Approximate values: calculated results with some random noise added.

The approximate HSE result for the interfacial segregation energy relative to bulk AlN of Sc in place of Al or Ga at the interface of AlN on GaN(0001) (2.85×10¹⁴ per cm²) is about 0.1 eV.
Approximate HSE puts the interfacial segregation energy relative to bulk Si₀.₅Ge₀.₅ for Te_Ge or Te_Si at the Si₀.₅Ge₀.₅/Ge(001) heterointerface (sheet concentration of 1.55×10¹⁴ atoms/cm²) (remark: the alloy is an ordered stand-in) at about 0.12 eV.
For P-6m2 InSe(0001) on Pnma SrCaSn(100), we find the approximate r2SCAN+rVV10 with HSE06 band edges CBO (InSe − SrCaSn) to be -0.7 eV.
The approximate HSE functional places the E_c − ε(+1/0) for fluorine on the oxygen site adjacent to nitrogen on the oxygen site (F_O–N_O) in InGaZnO₄ (P2/m, ordered alloy) at about 1.53 eV.
For the AlPSb (Sb fraction 0.3125)–GaAs heterointerface (substrate: GaAs(001)), the CBO (GaAs − AlP₀.₆₈₇₅Sb₀.₃₁₂₅) at the approximate HSE06+SOC level of theory is about 0.06 eV.
In the case of Ga on Ge's site next to N on Ge's site in diamond-cubic Ge (Fd-3m), the complex binding energy (energy cost of separating the pair) for neutral defects from approximate HSE is about 1.23 eV.
Evaluating the interfacial segregation energy relative to bulk InP for Bi in place of As or P at the interface of In0.5Al0.5As on InP(001) (0.72×10¹⁴ per cm²) with approximate r²SCAN gives about -0.04 eV.
The approximate r²SCAN functional places the segregation energy per defect for a Σ7(123) W GB whose interstitial site 1 is occupied by H at -1.18 eV.
Note on chlorine on the oxygen site adjacent to the oxygen vacancy (Cl_O–V_O) in monoclinic ZrO₂ (P2₁/c) (remark: Cl_O–v_O(+5) may not be converged): ε(+5/+3) − E_v with approximate r²SCAN is -0.22 eV.
The approximate r²SCAN functional places the interfacial segregation energy relative to bulk Al₀.₂₅Ga₀.₇₅N for Mg substituting for Al or Ga at the Al₀.₂₅Ga₀.₇₅N/GaN(0001) interface (sheet concentration of 2.85×10¹⁴ atoms/cm²) at 0.0 eV.
For the dopant segregation energy referenced to the bulk for a-Ti₀.₅₀Si₀.₅₀/Si interface model 6 with Ga_Si in plane 4 (site 1, 4 Si in the first shell), the approximate HSE06+SOC value is about -0.5 eV.
